ML-HSE06 hybrid DFT predicts that Ca2ZnSb2O8 [C2/m] has an estimated E_gap of 3.94 eV.

ML-HSE06 hybrid DFT predicts that Na2HgCdF8 [P-1] has an estimated E_gap of 1.31 eV.

ML-G0W0 with spin-orbit coupling predicts that Sr2SiSe4 [Immm] has an estimated E_gap of 3.54 eV.

ML-HSE06 hybrid DFT gives N3F [R3m] an estimated E_gap of 6.83 eV.

ML-HSE06 hybrid DFT gives C8H18Ta2O12Se2V2 [P-1] an estimated E_gap of 3.86 eV.

ML-HSE06 hybrid DFT gives CsCuZnTe2 [Pnma] an estimated E_gap of 1.72 eV.

ML-HSE06 hybrid DFT predicts that Ba3Sc2CuPd2F18 [P1] has an estimated E_gap of 3.60 eV.

ML-HSE06 hybrid DFT predicts that magnesium zirconium trioxide (MgZrO3) [Amm2] has an estimated E_gap of 4.95 eV.

ML-HSE06+D3 gives Co3MoI8 [P6_3mc] an estimated E_gap of 2.32 eV.

ML-HSE06 hybrid DFT predicts that RbKSiTeS2 [Pmc21] has an estimated E_gap of 2.88 eV.

ML-HSE06+D3 predicts that TbHoTl2S4 [R-3m] (remark: 4f levels left out) has an estimated E_gap of 2.01 eV.

ML-HSE06 hybrid DFT predicts that PtAu2O6 [Pnnm] has an estimated E_gap of 0.48 eV.

ML-HSE06 hybrid DFT predicts that silicon(IV) fluoride (SiF4) [Pnma] has an estimated E_gap of 9.87 eV.

ML-DD-r²SCANH with spin-orbit coupling predicts that ZnIn2SnAs4 [Pbca] has an estimated E_gap of 0.47 eV.

ML-HSE06 hybrid DFT gives Ag2BaSiTe3Se [Cm] an estimated E_gap of 1.04 eV.

an ML model of an optimally tuned hybrid with spin-orbit coupling predicts that Ge3P4 [P-43m] has an estimated E_gap of 0.72 eV.

ML-HSE06 hybrid DFT predicts that Sm3Au3Sb4 [I-43d] (remark: 4f levels left out) has an estimated E_gap of 0.93 eV.

ML-HSE06 hybrid DFT gives Ba4Nd4Cu3CO15 [P63mc] (remark: 4f levels left out) an estimated E_gap of 2.54 eV.

ML-HSE06 hybrid DFT predicts that Ta3O8 [Ama2] has an estimated E_gap of 1.69 eV.

ML-HSE06 hybrid DFT gives Mg2HfZrO6 [R3] an estimated E_gap of 6.52 eV.

ML-GW (G0W0@r²SCAN) predicts that boron fluoride oxide (BOF) [Pnma] has an estimated E_gap of 11.26 eV.

ML-HSE06 hybrid DFT gives Ca3Ag4I10 [P-1] an estimated E_gap of 3.70 eV.

ML-DD-r²SCANH with spin-orbit coupling predicts that LiTaO2 [R3m] has an estimated E_gap of 2.71 eV.

ML-HSE06 hybrid DFT gives CsKCa6Si2As2 [R3m] an estimated E_gap of 1.26 eV.

ML-HSE06 hybrid DFT predicts that Sc2Ge2O7 [C2/m] has an estimated E_gap of 6.27 eV.

ML-GW (G0W0@HSE06) gives La5Sn3O [I4/mcm] an estimated E_gap of 0.15 eV.

ML-HSE06 hybrid DFT gives Gd9Mn2Cr7O28 [Pmmm] an estimated E_gap of 1.86 eV.

ML-HSE06 hybrid DFT gives KCdCoCl5 [C2/c] an estimated E_gap of 4.49 eV.

ML-HSE06 hybrid DFT predicts that BaLa2Ta2N6 [I4/mmm] has an estimated E_gap of 0.81 eV.

ML-HSE06 hybrid DFT predicts that FrRbGeI4 [I4mm] has an estimated E_gap of 1.30 eV.

ML-HSE06 hybrid DFT predicts that Ba3La6Sc8Ta4Ga12 [P3m1] has an estimated E_gap of 0.00 eV.

ML-HSE06 hybrid DFT predicts that F8H5N4RbO4 [P-1] has an estimated E_gap of 5.52 eV.